interface of Na₀.₅K₀.₅SbO₃ with La₀.₅Y₀.₅Al₀.₇₅Sc₀.₂₅O₃ (substrate: PbHfO₃(001)) by an ML model of a dielectric-dependent hybrid + SOC (remark: this method failed a lab check) => ΔE_c (second layer relative to the first layer) 3.9 eV
interface of β-In₀.₂₅Al₀.₇₅GaO₃ with β-AlGaO₃ (substrate: β-AlGaO₃(001)) by an ML model of a dielectric-dependent hybrid + SOC (remark: this method failed a lab check) => ΔE_c (second layer relative to the first layer) 0.6 eV
interface of AgNbO₃ with Y₀.₅La₀.₅GaO₃ (substrate: SrSnO₃(001)) by an ML model of a dielectric-dependent hybrid + SOC (remark: this method failed a lab check) => ΔE_c (second layer relative to the first layer) 2.4 eV
K0.5Na0.5TaO3/PbSnO3 on BaSnO3(001) by an ML model of a dielectric-dependent hybrid + SOC (remark: this method failed a lab check) => ΔE_c (second layer relative to the first layer) -0.2 eV
β-AlGaO3/β-Ga2O3 on β-Al0.25Ga1.75O3(010) by an ML model of a dielectric-dependent hybrid + SOC (remark: this method failed a lab check) => ΔE_c (second layer relative to the first layer) -1.1 eV
interface of PbHfO₃ with LaLu₀.₂₅Al₀.₇₅O₃ (substrate: PbSn₀.₅Ti₀.₅O₃(001)) by an ML model of a dielectric-dependent hybrid + SOC (remark: this method failed a lab check) => ΔE_c (second layer relative to the first layer) 2.1 eV
interface of Ag₀.₅K₀.₅SbO₃ with KTaO₃ (substrate: RbTaO₃(001)) by an ML model of a dielectric-dependent hybrid + SOC (remark: this method failed a lab check) => ΔE_c (second layer relative to the first layer) 2.1 eV
interface of β-Ga₁.₅In₀.₅O₃ with β-AlGa₀.₅In₀.₅O₃ (substrate: β-Ga₂O₃(2̄01)) by an ML model of a dielectric-dependent hybrid + SOC (remark: this method failed a lab check) => ΔE_c (second layer relative to the first layer) 0.4 eV